Estimated by a model fitted to DFT

## Mg(0001) on top of VB(111)
surrogate r2SCAN+rVV10 results
remark: this method has passed no lab check, and failed one on pairs that react
reversible work per unit area to separate the interface into two free surfaces: 2.36 J/m²

## Li(111) [Im-3m] on Sr(10-10) [P63/mmc]
surrogate r2SCAN+rVV10 results
work per unit area to separate the interface into two free surfaces: 0.88 J/m²

## MgAg(111) [Pm-3m] on Nb2B3(111) [Cmcm]
surrogate r2SCAN+rVV10 results
work per unit area to separate the interface into two free surfaces: 2.4 J/m²

## Fm-3m TiN(100) on Fm-3m Th(110)
surrogate r2SCAN+rVV10 results
work per unit area to separate the interface into two free surfaces: 1.67 J/m²

## Pm-3m RuAl(100) on P63/mmc Pt2B(0001)
surrogate r2SCAN+rVV10 results
work per unit area to separate the interface into two free surfaces: 4.13 J/m²

## IrGe(001) [Pnma] on Pd4S(110) [P-421c]
surrogate r2SCAN+rVV10 results
work per unit area to separate the interface into two free surfaces: 3.2 J/m²

## I-4 Zr3Te(100) on I4mm Pb2ZrTiO6(110) [perovskite (100)]
surrogate r2SCAN+rVV10 results
remark: this method failed a lab check: work of separation
work per unit area to separate the interface into two free surfaces: 2.54 J/m²

## P-6m2 NbN(10-10) on R-3m PtCoO2(0001)
surrogate r2SCAN+rVV10 results
work per unit area to separate the interface into two free surfaces: 4.2 J/m²

## Mo(110) [Im-3m] on YB4(001) [P4/mbm]
surrogate r2SCAN+rVV10 results
work per unit area to separate the interface into two free surfaces: 3.64 J/m²

## FePt(101) [P4/mmm] on Sr2TiO4(001) [I4/mmm]
surrogate r2SCAN+rVV10 results
remark: this method failed a lab check: work of separation
work per unit area to separate the interface into two free surfaces: 0.77 J/m²

## TiGe2(010) [Fddd] on GdAlO3(110) [Pnma]
surrogate r2SCAN+rVV10 results
remark: this method failed a lab check: work of separation
work per unit area to separate the interface into two free surfaces: 1.39 J/m²

## Fd-3m YPt2(100) on P4/mmm FeNi(001)
surrogate r2SCAN+rVV10 results
work per unit area to separate the interface into two free surfaces: 3.62 J/m²

## Pm-3m ZrRu(100) on Pm-3n Mo3Si(100)
surrogate r2SCAN+rVV10 results
work per unit area to separate the interface into two free surfaces: 4.77 J/m²

## AlN(11-20) [P63mc] on AlPO4(10-10) [P3121]
surrogate r2SCAN+rVV10 results
work per unit area to separate the interface into two free surfaces: 1.25 J/m²

## HfMo2(110) [Fd-3m] on SiGe(110) [F-43m]
surrogate r2SCAN+rVV10 results
remark: this method failed a lab check: work of separation
work per unit area to separate the interface into two free surfaces: 4.29 J/m²

## Fm-3m LaTe(100) on P63mc MoN(10-10)
surrogate r2SCAN+rVV10 results
work per unit area to separate the interface into two free surfaces: 1.78 J/m²